Surrogate-model predictions

When Cmce CoGe2(111) on I4/mmm In(101) is calculated with surrogate r²SCAN+rVV10, the work of interfacial separation is 1.54 J m⁻².
We ran surrogate r²SCAN+rVV10 on P42/mnm SnO2(100) on Pnnm OsSb2(110) and found that its work of interfacial separation is 0.63 J m⁻².
When Co$_2$Al$_9$(101) (P2$_1$/c) on Cu$_3$AsS$_4$(010) (Pmn2$_1$) is calculated with surrogate r²SCAN+rVV10 (remark: this method failed a lab check: work of separation), the work of interfacial separation is 2.24 J m⁻².
We ran surrogate r²SCAN+rVV10 on Fm-3m TmN(100) on P42/mnm SnO2(110) and found that its work of interfacial separation is 1.29 J m⁻².
When boron nitride (0001) (P6$_3$/mmc) on MgAl$_2$C$_2$(0001) (P$\bar{3}$m1) is calculated with surrogate r²SCAN+rVV10, the work of interfacial separation is 0.32 J m⁻².
We ran surrogate r²SCAN+rVV10 on copper(I) chloride (110) (F$\bar{4}$3m) on lithium phosphide (0001) (P6$_3$/mmc) and found that its work of interfacial separation is 0.37 J m⁻².
We ran surrogate r²SCAN+rVV10 on holmium(10$\bar{1}$1) (P6$_3$/mmc) on terbium vanadate (100) (I4$_1$/amd) (remark: this method failed a lab check: work of separation) and found that its work of interfacial separation is 2.63 J m⁻².
We ran surrogate r²SCAN+rVV10 on La$_4$Ti$_3$O$_{12}$(01$\bar{1}$2) (R$\bar{3}$) on palladium tetrafluoride (100) (Fdd2) and found that its work of interfacial separation is 2.05 J m⁻².
We ran surrogate r²SCAN+rVV10 on YCu$_5$(11$\bar{2}$1) (P6/mmm) on thallium chloride (110) (Pm$\bar{3}$m) (remark: this method failed a lab check: work of separation) and found that its work of interfacial separation is 1.18 J m⁻².
When P6/mmm CoSn(10-10) on I4/mmm TiAl3(112) is calculated with surrogate r²SCAN+rVV10, the work of interfacial separation is 3.16 J m⁻².
When titanium hydride (101) (I4/mmm) on SrAu$_2$O$_4$(100) (I4$_1$/a) is calculated with surrogate r²SCAN+rVV10 (remark: this method failed a lab check: work of separation), the work of interfacial separation is 4.28 J m⁻².
We ran surrogate r²SCAN+rVV10 on diniobium carbide (0001) covered by rhodium(111) (remark: this method has passed no lab check, and failed one on pairs that react) and found that its work of separation (WoS) is 6.01 J m⁻².
When P21/c MoO2(010) on P6422 TaSi2(0001) is calculated with surrogate r²SCAN+rVV10, the work of interfacial separation is 2.18 J m⁻².
When nickel disilicide (111) covered by tantalum(110) is calculated with surrogate r²SCAN+rVV10 (remark: this method has passed no lab check, and failed one on pairs that react), the work of separation (WoS) is 3.84 J m⁻².
We ran surrogate r²SCAN+rVV10 on Pm-3m ScAl3(110) on Fm-3m SrF2(110) (remark: this method failed a lab check: work of separation) and found that its work of interfacial separation is 0.96 J m⁻².
We ran surrogate r²SCAN+rVV10 on SrMg$_2$N$_2$(0001) (P$\bar{3}$m1) on SrMg$_2$Sb$_2$(0001) (P$\bar{3}$m1) and found that its work of interfacial separation is 0.99 J m⁻².